Approximate values: calculated results with some random noise added.

Based on approximate HSE06, the energy barrier for three-dimensional migration for Al migration by the interstitial mechanism in Sc2O3 (Ia-3, bixbyite, charge +3) is estimated at about 1.61 eV.
The barrier height for electrons going from SnSe2 to WSi2N4 that approximate r2SCAN+rVV10 with HSE06 band edges assigns to the 2D heterostructure WSi2N4/SnSe2 (remark: unreliable, as it has next to no gap) is about 2.60 eV.
In approximate r2SCAN, the 3D migration energy E_m (upper bound) associated with diffusion of interstitial lithium in lanthana (La2O3) (P-3m1, hexagonal, q = +1) (remark: The lowest form's or the saddle's largest moves, in the smaller cell and then in HSE06, add up to over 0.8 Å, so HSE06's value is less sure) is 1.28 eV.
The approximate HSE06 + spin-orbit coupling barrier height for holes going from GaN to In0.25Ga0.75N for a GaN/InGaN (In content 25%) heterostructure on a (0001) GaN substrate (remark: this method failed a lab check: barrier for holes) is about -0.35 eV.
As for a Ru (20-21) GB with S segregated to interstitial site 1 and O to interstitial site 2, the segregation energy per point defect with approximate r2SCAN (Ansatz, relaxing) comes out at -1.6 eV.
